1. trigonal Sm2O2Se(01-11)/cubic MgS(100) heterostructure: ML-r2SCAN+rVV10 with HSE06 band edges (remark: 4f levels left out) barrier height for holes going from Sm2O2Se to MgS 0.49 eV
2. orthorhombic PtO2(100)/rhombohedral MnTiO3(01-12) heterostructure: ML-r2SCAN+rVV10 with HSE06 band edges barrier height for holes going from PtO2 to MnTiO3 0.36 eV
3. chalcopyrite MgGeAs2(100)/tetragonal SnO2(110) heterostructure: ML-r2SCAN+rVV10 with HSE06 band edges barrier height for holes going from MgGeAs2 to SnO2 2.95 eV
4. zinc-blende ZnTe(110)/rhombohedral KHoS2(0001) heterostructure: ML-r2SCAN+rVV10 with HSE06 band edges (remark: 4f levels left out) barrier height for holes going from ZnTe to KHoS2 -1.71 eV